Machine-learning estimates for materials that may not exist (not simulated directly):

Task: estimate the ML-HSE06 hybrid DFT result for BaCd2O3 [Imm2].
Answer: predicted band gap 1.67 eV

Task: estimate the ML-HSE06 hybrid DFT result for InLuBa2Te5 [P2_12_12_1].
Answer: predicted band gap 1.58 eV

Task: estimate the ML-r²SCAN+rVV10 result for a TlSr(110) slab [Pm-3m].
Answer: work function 3.00 eV

Task: estimate the ML-r2SCAN meta-GGA result for a Cu2Te(001) slab [Cmcm].
Answer: work function 4.56 eV